Estimates, from a fitted model

# ML-estimated shear modulus [GPa]; ML-estimated thermal conductivity [W/(m K)]; ML-estimated Debye temperature θ_D [K]
Mn2.43Fe0.47Ca0.12Ga0.15Al1.83Si3O12 [Ia-3d, no. 230]: 100, 4.25, 720
Cr6In2O18Pr2Si3: 74, 2.51, 512
Ba0.42N4Sb9.39Pb2.61: 18, 2.21, 168
Mn3.1Cr1.9Ge2: 64, 4.40, 394
BeBi: 31, 28.4, 217
Ca0.96Sr0.04CO3: 34, 1.85, 489
Nb0.9C0.994N0.1: 210, 43.5, 803
Mg2Sn0.95Si0.05: 33, 4.87, 349
Ca0.6Sr1.4Si0.79Sn0.2Sb0.01: 22, 0.98, 265
Ba0.68F2Sr0.32: 27, 3.11, 302
SZr2: 67, 14.1, 367
N3NbSi [P21, no. 4]: 90, 11.7, 629
Ba0.92Ni4Sb8.87Sn3.13: 43, 13.5, 262
Eu0.2Na0.8Ga5.67: 24, 12.8, 254
AuGe2: 34, 18.4, 238
FeRu2Si: 120, 24.9, 433
Cr2GaIr: 90, 13.0, 381
Gd2Hf2Te7: 23, 0.81, 178
Cr0.94Cd0.06Br2: 9, 1.19, 159
F3FeH4KO2: 17, 1.43, 359
Nb3O9Sb: 57, 1.55, 425
PRu2Zr4: 59, 3.75, 289
HfC0.696O0.174: 160, 31.0, 486
Ta0.86Nb0.21S2: 35, 9.1, 259
Co1.2Cr0.8O3: 47, 4.11, 456
As2Se5: 10, 1.33, 159
CeAlFe: 32, 4.42, 255
VCu: 60, 34.8, 397
Ce0.87Dy0.13O1.925: 80, 7.4, 446
V2InC: 100, 28.4, 477
Ge23Mn6: 60, 10.5, 378
K0.06Cs0.94: 0.79, 16.3, 41.9